Learned estimates of DFT results for known or invented materials

Rb3BiS3 (R3m) was studied in ML-r2SCAN+rVV10 shifted to the HSE06 gap, where its refractive index at 589 nm (along c) equals 2.14.
SrPtTeO6 (P312) was studied in ML-r2SCAN shifted to the HSE06 gap, where its refractive index at 589 nm (along c) equals 1.91.
Mg3TiSn2(VO4)6 (R3) was studied in ML-r2SCAN+U shifted to the HSE06 gap, where its refractive index at 589 nm (along c) equals 2.04.
Within ML-r2SCAN shifted to the HSE06 gap, Na2SeO3 (P-3) is found to have a refractive index at 589 nm (along c) of 1.65.
AsO2 (P2_1) was studied in ML-r2SCAN+rVV10 shifted to the HSE06 gap, where its refractive index at 589 nm (along c) equals 1.92.
Al12Ga6Ni3O29 (R-3m) was studied in ML-r2SCAN shifted to the HSE06 gap, where its refractive index at 589 nm (along c) equals 1.81.
RbNaHgSnTe4 (C2) was studied in ML-r2SCAN shifted to the HSE06 gap, where its refractive index at 589 nm (along c) equals 3.62.
Within ML-r2SCAN shifted to the HSE06 gap, RbCa(CO3)F (P-62m) is found to have a refractive index at 589 nm (along c) of 1.51.
Ac2TeS2 (P-3m1) was studied in ML-r2SCAN+rVV10 shifted to the HSE06 gap, where its refractive index at 589 nm (along c) equals 2.59.
LiMg2NSe (P4/mmm) was studied in ML-r2SCAN shifted to the HSE06 gap, where its refractive index at 589 nm (along c) equals 2.53.
LaY3O4Br4 (Amm2) was studied in ML-r2SCAN shifted to the HSE06 gap + SOC, where its refractive index at 589 nm (along c) equals 1.99.
ScBiAl2O6 (Imm2) was studied in ML-r2SCAN shifted to the HSE06 gap + SOC, where its refractive index at 589 nm (along c) equals 2.20.